Machine-learning estimates for materials that may not exist (not first-principles results)

- Mn2GeS4(121) slab in Pnma: ML-r2SCAN E_surf 0.53 J/m²
- Nd3Ti2Zn3Sn2Pt8(101) slab in I4/mmm: ML-r2SCAN E_surf 1.31 J/m²